Q: What does ML-r2SCAN give for Ti₃Sc₆Zr₂Hf [P2/m]?
A: The elastic shear modulus is 38 GPa.

Task: estimate the ML-HSE06 result for a Cs₁₀Si₄Te₃(112̄0) slab [R3m] (from the bulk band edges).
Answer: E_vac − E_VBM 2.5 eV

Q: What does ML-r2SCAN and r2SCAN+rVV10 give for W₄Na₂O₁₃ [C2/m]?
A: The clamped-ion dielectric permittivity ε(∞) is 4.5.

Q: What does ML-r2SCAN give for Na₆BrCl₅ [C2/m]?
A: The enthalpy of formation is -2.1 eV/atom.

Q: What does ML-r2SCAN+rVV10 give for CrO₃ [P2₁/m] (remark: without LO-TO splitting)?
A: The highest optical phonon frequency at Γ is 1121 1/cm.

Task: estimate the ML-r2SCAN result for Zr4TaGa3 [I4/mcm].
Answer: plasma frequency 2.2 eV

Task: estimate the ML-r2SCAN+U and HSE06 result for V₂Co₂SrO₈ [I4₁/acd].
Answer: low-frequency dielectric constant 12

Task: estimate the ML model of the study of a defect (r2SCAN, against HSE06's band edges) result for interstitial Na in Be₃Mg₂BaSi₆As₁₂ [Cmce] (remark: further charges may be stable).
Answer: E_f(defect) at E_F = (E_V + E_C)/2 for the most favorable chemical potentials 1.4 eV